At the ML-r²SCAN level, Al8Cu2Hf3MoPt2 (space group P-4m2) shows a bulk modulus of 149 GPa. According to ML-GGA-PBEsol, Cu2NiTe2 (space group P21/m) has an estimated energy band gap of 0.00 eV. At the ML-HSE level, a Sm dopant on a Mg site in magnesium difluoride (MgF2) (space group P42/mnm) (remark: further charges may be stable; 4f levels left out) shows an E(1+/0) - E_VBM of 8.32 eV. At the ML-r²SCAN level, a-Fe0.87Si0.13 (remark: a learned potential made the glass) shows an energy of formation from the elements of 0.01 eV per atom. According to ML-r²SCAN, an Al6Fe6Ho(211) slab (space group Immm) has a surface energy per unit area of 1.99 J/m2. According to ML-r²SCAN, Au dissolved in Cu at 800 K has a grain boundary segregation free energy of -0.32 eV. At the ML-r²SCAN level, a-Fe0.58La0.25In0.17 (remark: a learned potential made the glass) shows an energy of formation from the elements of 0.09 eV per atom. At the ML-r²SCAN level, Pt dissolved in Co at 800 K shows a grain boundary segregation free energy of -0.30 eV. According to an ML model of a learned potential, melt-quenched amorphous La0.43Si0.42Al0.15O1.71 has a mass density (ρ) of 4.33 g/cm3. According to ML-r²SCAN, N2Sc2Ti (space group Immm) has a bare plasma frequency ω_pl of 3.36 eV. According to ML-r2SCAN+rVV10, amorphous Pb81Nb15Ge4 oxide (remark: a learned potential made the glass) has a mass density (ρ) of 7.57 g/cm3. According to ML-r2SCAN with HSE06 band edges, a Se monovacancy in Al2HfSe5 (space group P63mc) (remark: further charges may be stable) has an E(1+/0) - E_VBM of 1.10 eV. At the ML-r²SCAN level, a NbSn2/ZnSe(110) Schottky contact shows an interfacial energy of 0.83 J/m2. At the ML-r2SCAN+rVV10 level, InSbO2 (space group P-6m2) shows an estimated energy band gap of 0.00 eV. According to ML-r2SCAN+rVV10, I4/mcm CoSn2(110) on a Cmcm HfTe5(010) substrate (remark: this method failed a lab check) has a work of interfacial separation of 0.47 J/m2. At the ML-r2SCAN+U level, InHgPuBr6 (space group P-31c) shows a m_e* of 30 m_e. According to ML-HSE, an O monovacancy in O6PbSnSr2 (space group P21/c) (remark: further charges may be stable) has an E(1+/0) - E_VBM of 1.95 eV. According to ML-r2SCAN with HSE06 band edges, Sc5Si3 on AlN(10-10) (remark: this method failed a lab check) has an n-type Schottky barrier of 2.32 eV. According to ML-r2SCAN+rVV10, the VCoTe3 homobilayer (remark: this method failed a lab check) has an interlayer separation energy of 0.359 J/m2. According to ML-RPBE, the (01-1) surface of Mn6Ga29 (space group P-1) has a carbon adsorption energy calculated with the RPBE functional of 2.37 eV. At the ML model of a learned potential level, melt-quenched amorphous Mg0.45Al0.43Ti0.07Si0.05O1.335 shows a mass density (ρ) of 2.94 g/cm3. According to ML-r²SCAN, Cd2In3Na3Se10 (space group P-1) (temperature: 300) has an isotopically pure average lattice thermal conductivity at 300 K (r2SCAN, BTE) of 0.56 W/(m K). At the ML-r²SCAN level, a-SiO2/(C,Dy)O_x/a-HfO2 (C:Dy = 75:25 in the interlayer) (remark: a learned potential made the glass; this method failed a lab check; the HfO2 is largely crystalline) shows a ΔV_th of -0.499 V. At the ML-r2SCAN+rVV10 with HSE06 band edges level, V(110) on CuAlO2(01−12) (delafossite structure) shows an n-type Schottky barrier of 1.74 eV.